A fitted model's guesses (not calculations):

[ML-r²SCAN+rVV10] amorphous Si₀.₈₈Zn₀.₁₂O₁.₈₈ (remark: a learned potential made the glass): dens. = 2.44 g cm⁻³
[ML-r²SCAN+rVV10] amorphous Al₀.₄₂Hf₀.₃₃La₀.₂₅O₁.₆₆₅ (remark: a learned potential made the glass): dens. = 6.31 g cm⁻³
[ML-r²SCAN+rVV10] amorphous InSiOxNy (In:Si = 98:2, O:N = 50:50) (remark: a learned potential made the glass): dens. = 6.77 g cm⁻³
[ML-r2SCAN] amorphous Fe73Co18Mg9 (remark: a learned potential made the glass): dens. = 7.17 g cm⁻³
[ML-r²SCAN+rVV10] amorphous In₀.₈₈Ga₀.₀₆W₀.₀₆O₁.₅₉ (remark: a learned potential made the glass): dens. = 6.87 g cm⁻³
[ML-r²SCAN+rVV10] amorphous Ta₀.₂₅Te₀.₄₄S₀.₃₁ (remark: a learned potential made the glass): dens. = 6.31 g cm⁻³
[ML-r²SCAN+rVV10] amorphous Y46Hf45Al9 oxide (remark: a learned potential made the glass): dens. = 7.06 g cm⁻³
[ML-r²SCAN+rVV10] amorphous Sb22Ge12Te66 (remark: a learned potential made the glass): dens. = 5.73 g cm⁻³
[ML-r²SCAN+rVV10] amorphous HfAlSiOxNy (Hf:Al:Si = 63:22:15, O:N = 89:11) (remark: a learned potential made the glass): dens. = 7.43 g cm⁻³
[ML-r²SCAN+rVV10] amorphous Zn₀.₅₉Sn₀.₁₈Sc₀.₁₇Si₀.₀₆O₁.₃₂₅ (remark: a learned potential made the glass): dens. = 5.34 g cm⁻³
[ML-r²SCAN+rVV10] a-Ti-Hf-Zr-O (cation ratio Ti:Hf:Zr = 81:13:6) (remark: a learned potential made the glass): dens. = 4.85 g cm⁻³
[ML-r²SCAN+rVV10] amorphous Ti₀.₄₇La₀.₃₆Nb₀.₁₇O₁.₉₀₅ (remark: a learned potential made the glass): dens. = 5.07 g cm⁻³
[ML-r²SCAN+rVV10] amorphous Sn₀.₄₁Ga₀.₃₉Zn₀.₂O₁.₆₀₅ (remark: a learned potential made the glass): dens. = 6.00 g cm⁻³
[ML-r2SCAN] amorphous Cr₀.₃Nb₀.₁₇Te₀.₄₄H₀.₀₉ (remark: a learned potential made the glass): dens. = 6.06 g cm⁻³
[ML-r2SCAN] amorphous Zr₀.₇₅Co₀.₁₉Ni₀.₀₆ (remark: a learned potential made the glass): dens. = 6.97 g cm⁻³
[ML-r²SCAN+rVV10] amorphous Si82K18 oxide (remark: a learned potential made the glass): dens. = 2.23 g cm⁻³
[ML-r²SCAN+rVV10] amorphous B₀.₇₉P₀.₁₂Si₀.₀₉O₁.₆₆₅ (remark: a learned potential made the glass): dens. = 2.05 g cm⁻³
[ML-r²SCAN+rVV10] amorphous tin indium zinc hafnium oxide (In/(Sn+In+Zn+Hf) = 0.19, Zn/(Sn+In+Zn+Hf) = 0.12, Hf/(Sn+In+Zn+Hf) = 0.07) (remark: a learned potential made the glass): dens. = 6.80 g cm⁻³
[ML-r2SCAN] amorphous Ta₀.₅₅N₀.₄₅ (remark: a learned potential made the glass): dens. = 13.74 g cm⁻³
[ML-r2SCAN] amorphous Co₀.₅₅Fe₀.₃₁B₀.₁₄ (remark: a learned potential made the glass): dens. = 8.12 g cm⁻³
[ML-r²SCAN+rVV10] amorphous Si₀.₅₂Mg₀.₃₄Ba₀.₁₄O₁.₅₂ (remark: a learned potential made the glass): dens. = 3.19 g cm⁻³
[ML-r²SCAN+rVV10] amorphous Sn₀.₇₂In₀.₂₁Si₀.₀₇O₁.₈₉₅ (remark: a learned potential made the glass): dens. = 6.37 g cm⁻³
[ML-r²SCAN+rVV10] amorphous Si96W4 oxide (remark: a learned potential made the glass): dens. = 2.40 g cm⁻³
[ML-r²SCAN+rVV10] amorphous SiHfOxNy (Si:Hf = 94:6, O:N = 50:50) (remark: a learned potential made the glass): dens. = 3.16 g cm⁻³
[ML-r²SCAN+rVV10] amorphous In₀.₅₅Ge₀.₄₅O₁.₇₂₅ (remark: a learned potential made the glass): dens. = 5.81 g cm⁻³
[ML-r²SCAN+rVV10] amorphous Sb17Al18In65 (remark: a learned potential made the glass): dens. = 6.02 g cm⁻³
[ML-r²SCAN+rVV10] amorphous SiAlSrBOxNy (Si:Al:Sr:B = 37:26:21:16, O:N = 50:50) (remark: a learned potential made the glass): dens. = 3.19 g cm⁻³
[ML-r²SCAN+rVV10] amorphous Ga₀.₉₅B₀.₀₅O₁.₅ (remark: a learned potential made the glass): dens. = 5.11 g cm⁻³
[ML-r²SCAN+rVV10] amorphous La₀.₄₇Hf₀.₃₉Si₀.₁₄O₁.₇₆₅ (remark: a learned potential made the glass): dens. = 6.95 g cm⁻³
[ML-r2SCAN] amorphous Fe₀.₅Ta₀.₂₂Nb₀.₁₅Si₀.₁₃ (remark: a learned potential made the glass): dens. = 10.10 g cm⁻³
[ML-r²SCAN+rVV10] amorphous Hf95Cu5 oxynitride with 14% N (remark: a learned potential made the glass): dens. = 9.62 g cm⁻³
[ML-r2SCAN] amorphous Co₀.₇₁Ga₀.₁₁Ge₀.₁₈ (remark: a learned potential made the glass): dens. = 8.65 g cm⁻³